Q: What does ML-r2SCAN with HSE06 band edges give for the IrTe2/β-Ga2O3(100) interface (remark: this method failed a lab check)?
A: The electron Schottky barrier is 1.26 eV.

Task: estimate the ML-DFT-r2SCAN result for a (101)-oriented surface of PbInNa2 (space group P4/nmm, no. 129).
Answer: electron work function 2.82 eV

Q: What does ML-DFT-r2SCAN give for CoNiZr (space group Imma, no. 74)?
A: The plasma frequency is 3.05 eV.

Q: What does ML-RPBE give for a (111)-oriented surface of ZnLa3 (space group Pm-3m, no. 221)?
A: The RPBE adsorption energy of H is -0.63 eV.